Estimates from a network trained on simulations for known or invented materials

* hexagonal IrTa3O9 (P6322): ML-r2SCAN effective mass of a hole (m*_h) 4.2 mₑ
* rhombohedral Rb2Tc2SnS3O16 (R-3m): ML-r2SCAN effective mass of a hole (m*_h) 9.2 mₑ
* monoclinic Cs2NpO2S2 (C2/m): ML-r²SCAN+rVV10 effective mass of a hole (m*_h) 13.7 mₑ
* triclinic C5H5N9 (P-1): ML-r²SCAN+rVV10 effective mass of a hole (m*_h) 8.5 mₑ
* Rb10MnGa9O20(OH)4 (P1): ML-r²SCAN+rVV10 effective mass of a hole (m*_h) 16.8 mₑ
* trigonal Sr6N3H2I (P-3m1): ML-r2SCAN effective mass of a hole (m*_h) 15.6 mₑ
* triclinic C8H12CdBr2N6O6 (P-1): ML-r²SCAN+rVV10 effective mass of a hole (m*_h) 7.7 mₑ
* monoclinic Ge9O3N10 (P21/m): ML-r2SCAN effective mass of a hole (m*_h) 2.97 mₑ
* orthorhombic Rb2VOF5 (Imm2): ML-r²SCAN+U effective mass of a hole (m*_h) 17.8 mₑ
* monoclinic CuC3N4H5S (P21/c): ML-r²SCAN+rVV10 effective mass of a hole (m*_h) 5.5 mₑ
* trigonal Sr3NiGe2O8 (P-3m1): ML-r2SCAN effective mass of a hole (m*_h) 4.5 mₑ
* Dy4Au3S12 (P21/c): ML-r2SCAN effective mass of a hole (m*_h) 2.74 mₑ
* orthorhombic BaYAgTeS2 (Cmcm): ML-r²SCAN+rVV10 effective mass of a hole (m*_h) 0.55 mₑ
* Li2PbPuBr8 (P-1): ML-r²SCAN+rVV10 effective mass of a hole (m*_h) 1.88 mₑ
* ZnTi2O4F2 (C2): ML-r2SCAN effective mass of a hole (m*_h) 2.45 mₑ
* monoclinic YAs15O24 (Pm): ML-r2SCAN effective mass of a hole (m*_h) 6.6 mₑ
* TiCo2Cu4Ge5O18 (P-1): ML-r²SCAN+U effective mass of a hole (m*_h) 13.1 mₑ
* monoclinic Cs3CaHAs2O8 (C2/m): ML-r2SCAN effective mass of a hole (m*_h) 8.4 mₑ
* orthorhombic CsSeO2F (Pnma): ML-r2SCAN effective mass of a hole (m*_h) 4.7 mₑ
* orthorhombic WGa2MoO8 (Cmmm): ML-r²SCAN+U effective mass of a hole (m*_h) 4.1 mₑ
* orthorhombic CaAl4Se7 (Pmn21): ML-r²SCAN+rVV10 effective mass of a hole (m*_h) 2.40 mₑ
* Sn2B2O5 (P1): ML-r2SCAN effective mass of a hole (m*_h) 1.88 mₑ
* monoclinic Ba2RaSr6Bi6 (Cm): ML-r²SCAN+rVV10 effective mass of a hole (m*_h) 0.61 mₑ
* monoclinic KRbPdSeS (P21): ML-r²SCAN+rVV10 effective mass of a hole (m*_h) 2.05 mₑ